Read every value below as a machine-learned estimate of what the stated method would give, not as a calculation or measurement. Some random noise has been added.

Note that the surrogate HSE06 neutral-interstitial binding energy for an extra Ta atom between lattice sites attached to a complex of one vacancy and one As on adjoining lattice sites in Ge (Fd-3m) is 3.2 eV.
What does surrogate HSE06 give for the total binding energy (neutral cluster relative to all its separate neutral parts, positive if bound) of the dopant-decorated vacancy S2Ga2V in Si (Fd-3m)? about 8.03 eV.
Surrogate HSE06 defect binding energy (pair and separate parts all uncharged, positive means bound) for the nearest-neighbour pair of Pt on the Ge sublattice and the Al-on-Si substitution in SiGe, ordered as zinc blende (the real alloy is random): 0.5 eV.
Estimated attachment energy (one extra neutral interstitial joining a neutral cluster, positive if bound) for the Ni interstitial held at the dopant-decorated vacancy Sn4V in silicon (surrogate HSE06): 0.8 eV.
The value we adopt for the surrogate HSE06 neutral-pair binding energy of SiGe, ordered as zinc blende (the real alloy is random) with substitutional H on the Si site sitting right next to an interstitial Li atom is about 2.0 eV.
According to surrogate HSE06, the neutral-state binding energy for one Pd atom in an interstitial position and an extra Mn atom between lattice sites in adjacent positions in the Ge lattice equals 1.1 eV.
In the case of a defect pair in Ge with the Fe_i defect next to Au on a host lattice site, the neutral complex binding energy from surrogate HSE06 is 1.3 eV.
In surrogate HSE06, the neutral-interstitial binding energy associated with a complex of one vacancy and three Ga on adjoining lattice sites in silicon with a single H interstitial attached is 2.36 eV.
Estimated pair binding energy for an extra H atom between lattice sites and an interstitial N atom on neighbouring sites in SiGe (remark: all defects neutral) (surrogate HSE06): 2.90 eV.
For Al at an interstitial site directly beside Fe at an interstitial site in SiGe, ordered as zinc blende (the real alloy is random), the surrogate HSE06 pair binding energy (energy of the isolated neutral defects minus that of the neutral pair) is about 1.5 eV.
The surrogate HSE06 prediction for the defect-defect binding energy of the Y-on-Si substitution paired with a single Ni atom replacing Si at nearest-neighbour distance in silicon (remark: all defects neutral) is about 2.30 eV.
For a system consisting of one O atom in an interstitial position directly beside the Au-on-Si substitution in SiGe, the surrogate HSE06 pair binding energy (neutral charge states, negative if unbound) is about 0.64 eV.
